Estimates from a network trained on simulations for known or invented materials (not calculations).

[ML-r2SCAN] Y2Na2C3 in Cmcm: interband imaginary permittivity ε″ at 1.25 eV = 10
[ML-r2SCAN] Sn3As4 in P-43m: e⁻ polaron binding energy = 3 meV